Estimates, from a fitted model

Columns: ML-estimated thermal conductivity [W/m·K]; ML-estimated modulus of elasticity [gigapascals]; ML-estimated formation energy [eV/atom]; ML-estimated Debye temperature [kelvins]; ML-estimated shear modulus [GPa]
B₃Se₈: 2.96, 27.7, -0.19, 189, 11.1
SrCdSiO₄: 2.27, 114, -2.8, 410, 44.1
NbNiTe₅: 18.4, 53, -0.35, 183, 20.8
ErSi₀.₉₅B₀.₀₅: 14.7, 163, -0.8, 363, 67
Ge₀.₈Au₀.₂ (#227): 16.4, 73, 0.05, 235, 26.8
KRb3Se2: 1.52, 18.2, -1.3, 151, 6.9
Zr₀.₈₈Y₀.₁₂O₁.₉₂₆: 2.53, 214, -3.8, 550, 82
Ca6HfCuGe3O15: 2.09, 109, -2.8, 438, 41.3
Tl2MnAs2S6: 0.80, 29.9, -0.39, 172, 12.0
CuCo₀.₃Sn₁.₇S₄: 1.15, 72, -0.50, 282, 27.9
Yb₂Er₂Lu₂Ge₆O₂₁: 3.58, 168, -2.9, 422, 60
Tb₂Zr₂O₇ (#227): 1.94, 230, -3.8, 520, 91
KLu(WS4)2 (C2/c): 1.61, 31.0, -1.0, 179, 12.2
magnesium germanium diphosphide (MgGeP₂): 21.5, 87, -0.41, 400, 32.9
Gd₃FeTe₆: 0.93, 60, -1.2, 188, 23.6
Nb₀.₇₂Ta₀.₂₈S₂: 9.7, 81, -1.2, 280, 32.1
Eu₃Zn₅Sn₄: 12.0, 70, -0.50, 231, 28.3
AgCsI₂: 0.262, 15.0, -1.1, 98.9, 5.5
RbFeOsAs2: 3.51, 67, -0.31, 213, 26.4
Ba5Al2Bi6: 0.71, 41.7, -0.9, 147, 16.5
Na0.08Li0.92Br: 1.18, 37.3, -1.8, 253, 15.4
Ba0.15Sr0.85Zn2Sb2: 1.61, 46.2, -0.57, 214, 18.3
Cu₃Te₂Pd₃O₁₅: 5.4, 137, -0.75, 377, 51
MgB₁.₅₄C₀.₄₆: 22.1, 289, -0.32, 1018, 125